{"compound": "WAlBiO6", "space_group": "R3, No. 146", "method": "ML-r2SCAN", "remark": "without LO-TO splitting", "highest Γ-point phonon frequency [cm^-1]": 882}